Surrogate-model predictions (not simulated directly).

ML-r2SCAN predicts that glassy La0.55Al0.26Ta0.19OxNy (N/(N+O) = 0.24) (remark: a learned potential made the glass) has an energy of formation of -2.87 eV per atom.
ML-r2SCAN+rVV10 with HSE06 band edges gives the CuSe2(001) (Pnnm)/AgScSe2(10-10) (P-3m1) interface (remark: this method failed a lab check) a barrier height Φ_Bn of 0.95 eV.
ML-r2SCAN+rVV10 predicts that Rb and Cu on each other's sites in Rb3Na2CuP2 in P63/mmc (charge: 0) has an antisite pair formation energy (nearby sites) of 2.17 eV.
ML-r2SCAN predicts that As3MgPSn2Zn in No. 5 has an ε_∞ (r2SCAN) of 11.0.
ML-r2SCAN predicts that the Mn3Pd5Sn2(10-14) surface in No. 166 has a WF of 4.23 eV.
ML-r2SCAN+rVV10 gives Sb5Sc4Ti in No. 87 a predicted bandgap energy of 0.00 eV.
ML-r2SCAN predicts that Gd3O23Y13 in No. 58 (remark: without LO-TO splitting) has a highest optical phonon frequency at Γ of 632 cm⁻¹.
ML-r2SCAN gives Li-doped Ti at 750 K a ΔG_seg (bulk → GB) of -0.16 eV.